These calculated values have been blurred a little, so none is exact

Compound	System	Theory	Remark	Binding energy of the complex (energy released on pairing) for Fermi level at the host's own trapped hole's level [eV]
monoclinic Ga2O3	C_O-Zn_Ga associate	approximate HSE06	the host may rearrange around C_O–Zn_Ga(+5); C_O–Zn_Ga(+5) may not be converged; C_O(+5) may not be converged	4.05